Machine-learning estimates, not calculations

Calculations on the B–Be complex (B(Zr)–Be(Zr)) in monoclinic O2Zr with ML-predicted HSE06 yield a pair binding energy for (B(Zr)-Be(Zr))[3-] formed from B(Zr)[-] + Be(Zr)[2-] (energy released on pairing) of 0.21 eV.
Calculations on the C–Mo complex (C(Al)–Mo(Al)) in θ-Al2O3 [C2/m] with surrogate HSE06 yield a pair binding energy for (C(Al)-Mo(Al))[2-] formed from C(Al)[-] + Mo(Al)[-] (energy released on pairing) of 1.37 eV.
With ML-predicted HSE06, we obtain for the F–Cu complex (F(O)–Cu(i)) in monoclinic HfO2 [P21/c] a pair binding energy for EF = Ev + Eg/2 (energy released on pairing) of -0.09 eV.
Calculations on the Ag–O complex (Ag(Ga)–O(i)) in β-Ga2O3 [C2/m] with ML-predicted HSE06 yield a pair binding energy for EF = Ev + Eg/2 (energy released on pairing) of 0.79 eV.